ML estimates for materials that may not exist (not first-principles results).

| Formula | Space group | Case | Theory | Remark | Result |
|---|---|---|---|---|---|
| orthorhombic Hf$_{4}$RuGa$_{3}$ | Pmm2 | - | ML-DFT (r2SCAN) | - | mean interband ε″ (800–2500 nm) 41.5 |
| K4BeZnCl8 | Pna21 | - | ML-DFT (r2SCAN) | - | Young's modulus 21.3 GPa |
| monoclinic Nb$_{5}$Se$_{4}$ | C2/m | - | ML-DFT (r2SCAN) | - | g(E$_{F}$) 0.457 per eV per atom |
| rhombohedral KLaO$_{2}$(10$\bar{1}$4) with a B1 KF(100) overlayer | - | - | ML-r2SCAN+rVV10 | - | interface dipole (ID) -0.57 eV |
| orthorhombic Li$_{2}$PtS$_{2}$ | Cmc2$_{1}$ | for T = 300 K | ML-DFT (r2SCAN) | - | median velocity of the phonons responsible for heat conduction 2.28 km/s |
| tetragonal CuAuF$_{4}$ | I4/mcm | - | ML-DFT (r2SCAN) | - | R at λ = 633 nm 11.4 % |
| YGe6Cu | Cmcm | - | ML-DFT (r2SCAN) | - | wavelength of the dip in R(λ) 459 nm |
| Ge1 Na2 S4 Zn1 | I-4 | - | ML-r2SCAN+rVV10 | - | electron effective mass in the ab plane 0.50 m_0 |
| amorphous Sn$_{18.1}$Zn$_{6.4}$Si$_{5.7}$Zr$_{5.3}$O$_{64.5}$ | - | - | ML-r2SCAN with HSE06's shift | a learned potential made the glass; this method failed a lab check | index of refraction at 633 nm 1.972 |
| orthorhombic Hf$_{2}$N$_{2}$S | Immm | - | ML-DFT (r2SCAN) | - | splitting between the lowest and second-lowest conduction bands 0.45 eV |
| orthorhombic SrYTi$_{2}$O$_{6}$ | Pmn2$_{1}$ | - | ML-DFT (r2SCAN) | - | mass per unit volume 5.18 g/cc |
| tetragonal K$_{2}$YbP$_{4}$O$_{12}$ | I$\bar{4}$ | - | ML-DFT (r2SCAN) | - | largest longitudinal piezoelectric modulus d 3.4 pC/N |